Estimated by a model fitted to DFT

- Pnma LaGaO3(001) on Fd-3m ZnAl2O4(110): ML-r²SCAN+rVV10 work of separation 3.03 J/m²
- PdCu3 (100) on an YPt2 (100) substrate: ML-r²SCAN+rVV10 work of separation 3.37 J/m²
- R-3m RbSmO2(10-14) on P63/mmc CaIn2P2(0001): ML-r²SCAN+rVV10 work of separation 0.87 J/m²
- aluminum (110) on a calcium monophosphide (10-10) substrate: ML-r²SCAN+rVV10 (remark: this method failed a lab check: work of separation) work of separation 1.67 J/m²
- scandium monosilicide (111) on a cadmium cyanamide (01-12) substrate: ML-r²SCAN+rVV10 (remark: this method failed a lab check: work of separation) work of separation 1.32 J/m²
- aluminum nitride (10-10) on a samarium oxysulfide (01-11) substrate: ML-r²SCAN+rVV10 work of separation 1.54 J/m²
- tungsten mononitride (10-12) on a calcium hydride bromide (001) substrate: ML-r²SCAN+rVV10 (remark: this method failed a lab check: work of separation) work of separation 0.49 J/m²
- AuSn4 (001) on a ZrRu (110) substrate: ML-r²SCAN+rVV10 work of separation 2.57 J/m²
- vanadium (110)/C-terminated antiperovskite-type Ti3AlC (001): ML-r²SCAN+rVV10 (remark: this method has passed no lab check, and failed one on pairs that react) work of separation 4.32 J/m²
- aluminum (111)/Fe2P-type palladium silicide (10−11): ML-r²SCAN+rVV10 (remark: this method has passed no lab check, and failed one on pairs that react) work of separation 2.71 J/m²
- Fddd TiSi2(010) on R-3c Zr3O(0001): ML-r²SCAN+rVV10 work of separation 3.74 J/m²
- yttrium antimonide (100) on a manganese(II) fluoride (110) substrate: ML-r²SCAN+rVV10 (remark: this method failed a lab check: work of separation) work of separation 1.01 J/m²